Estimates for ideal, clean interfaces

Crystal & Theory & Remark & Separation work [J m⁻²] \\
\hline
cubic Ge(110)/cubic RbF(100) junction & ML-predicted r²SCAN+rVV10 & - & 0.25 \\
cubic Co2MnSi(111)/orthorhombic Mo2C(111) junction & ML-predicted r²SCAN+rVV10 & - & 4.4 \\
orthorhombic Ru5Si3(100)/rhombohedral Y6WO12(11-20) junction & ML-predicted r²SCAN+rVV10 & this method failed a lab check: work of separation & 1.81 \\
tetragonal MgF2(101)/cubic Li3Sb(100) junction & ML-predicted r²SCAN+rVV10 & - & 0.72 \\
R-3m As(0001) on P42/mnm TaO2(100) & ML-predicted r²SCAN+rVV10 & - & 0.28 \\
R-3m RbDyO2(10-14) on P-3m1 SnSe2(0001) & ML-predicted r²SCAN+rVV10 & - & 0.48 \\
cubic TiIr3(110)/bcc V(110) junction & ML-predicted r²SCAN+rVV10 & - & 6.13 \\
rhombohedral RbLuS2(0001)/trigonal Pd3P2S8(0001) junction & ML-predicted r²SCAN+rVV10 & - & 0.41 \\